To the reader: each result here is what a machine-learned model estimates the named functional would give, not a calculation or measurement. Some random noise has been added.

Applied to a vanadium-for-Si substitution next to a Fe-for-Si substitution in zinc-blende SiGe (ordered alloy structure), surrogate HSE06 gives the pairing energy (energy released on pairing) for neutral defects as 0.93 eV.
The surrogate HSE06 prediction for the pairing energy for neutral defects (isolated defects minus complex) of the complex formed by boron in an interstitial position and substitutional barium on the tin site in cassiterite (stannic oxide) is about 4.53 eV.
Estimated binding energy (positive = bound) for neutral defects for a defect pair of an arsenic substitutional on phosphorus and a selenium substitutional on phosphorus in zinc blende indium monophosphide (F-43m) (surrogate HSE06): 0.59 eV.
Density functional theory with surrogate r2SCAN puts the relaxed film-substrate work of separation for Pt₃Sn(111) on MgF₂(101) with F at a coverage of 0.38 ML trapped beneath the film (remark: not checked against measurements) at 0.7 J m⁻².
The surrogate HSE06 E_bind (positive = bound) for neutral pair from neutral constituents for a vacancy of O next to As on Ge's site in rutile GeO2 (P42/mnm) is 0.42 eV.
Within the surrogate r2SCAN approximation, the relaxed separation energy per unit area for Y(0001) on MoB(112) with 2.6e14 atoms/cm² of H where the two meet (remark: not checked against measurements) takes the value 3.04 J m⁻².
For reference, the surrogate r2SCAN impurity-modified work of separation for a layer of Sb(0001) on a substrate of Ta-ended Ta₂N(101̄1) with F at 1.33 monolayer coverage sandwiched between them (remark: not checked against measurements) is 0.3 J m⁻².
The work of separation after relaxation obtained with surrogate r2SCAN for Al(111) on LaB₆(111) with 7.8e14 atoms/cm² of F trapped beneath the film (remark: not checked against measurements) is 0.49 J m⁻².
Method: surrogate r2SCAN; property: minimum segregation energy (interface minus semiconductor interior, at the most favourable site); structure: the ZrOs (relaxed from COD 1523503)/Si(001) heterointerface hosting the Co interstitial (remark: an idealized interface); value: -1.7 eV.
According to surrogate HSE06, the binding energy E_b for neutral pair from neutral constituents (positive if bound) for a nearest-neighbor Al_{Si}–Sc_{Si} pair in zinc-blende SiGe (ordered alloy) equals 0.6 eV.
At the surrogate HSE06 level, the capture energy (drop in energy on adding one neutral interstitial to the neutral cluster) for a single Li interstitial held at a vacant site bordered by two Te in substitutional positions in diamond cubic Si (Fd-3m) is about 1.15 eV.
For a Na–B defect pair (Na_Ge–B_i) in diamond-cubic germanium, the binding energy (neutral defects, > 0 is attractive) at the surrogate HSE06 level of theory is about 4.5 eV.
Applied to an overlayer of Nb(110) on HfSiO₄(101) with O at a coverage of 1.05 ML at the buried interface (remark: not checked against measurements), surrogate r2SCAN gives the relaxed work of separation as 0.9 J m⁻².
The short answer is that the surrogate HSE06 E_bind for neutral pair from neutral constituents (positive = bound) for C_i-Pt_Ga in GaP is 1.5 eV.
We consider the Mg-on-Ge substitution at the junction of La and Ge(111) (remark: an idealized interface), for which the surrogate r2SCAN dopant segregation energy (positive if the dopant prefers the semiconductor interior to every interface site) is -2.9 eV.
Using surrogate r2SCAN, we find that the dopant segregation energy (best interface site relative to the semiconductor interior, negative if the interface is preferred) for Pt at an interstitial site at the amorphous TiO₂/Ge(001) interface (remark: an idealized interface; a learned potential made the glass) is -0.72 eV.
With the surrogate HSE06 functional, the binding energy (positive if they attract) (between neutral defects) for Pt on Ge's site next to interstitial S in zinc-blende SiGe (F-43m, an ordered alloy) works out to 0.6 eV.
